Throughout this document, values are a machine-learned model's estimates of what the named functional would produce, not calculations or measurements. Some random noise has been added.

We report the estimated HSE06 binding energy (positive if they attract) (between neutral defects) for a substitutional N impurity at the As site adjacent to a substitutional H impurity at the As site (N_As–H_As) in gallium(III) arsenide as about 0.1 eV.
Result for substitutional Sb on the N site complexed with substitutional C on the Ga site in wurtzite gallium nitride, estimated HSE06 level, pairing energy (energy released on pairing) for neutral pair from neutral constituents: 2.15 eV.
Next is Pd on Al's site next to interstitial Co in wurtzite AlN (P63mc), where estimated HSE06 puts the binding energy (isolated defects minus complex) for neutral defects at 2.2 eV.
Q: What is the estimated HSE06 binding energy E_b (isolated defects minus complex) for neutral pair from neutral constituents for a defect pair of a substitutional O dopant and a substitutional vanadium dopant in diamond (carbon)? A: 4.2 eV.
Q: What is the estimated HSE06 pair binding energy (> 0 is attractive) for neutral pair from neutral constituents for the Cd_Ga–V_Ga complex in monoclinic Ga2O3? A: 0.0 eV.
This section concerns the complex formed by a Sc-on-Zn substitution and a Sb-on-Zn substitution (Sc_Zn–Sb_Zn) in cubic ZnS, whose Eb (positive = bound) for neutral pair from neutral constituents in estimated HSE06 is 0.8 eV.
For reference, the estimated HSE06 binding energy (positive if they attract) (between neutral defects) for a Si dopant on an As site neighboring F at an interstitial site in B3 AlAs is 1.3 eV.
The table lists the estimated HSE06 association energy (> 0 is attractive) for neutral defects for the (Nᵢ + C_{Zr}) complex in Hf1 O4 Zr1 (Pc, no. 7, alloy with ordered site occupancy) as 1.08 eV.
For the E_bind (energy cost of separating the pair) for neutral pair from neutral constituents for Niᵢ-N(P) in zinc-blende gallium monophosphide (F4̄3m, #216), the estimated HSE06 value is about 0.5 eV.
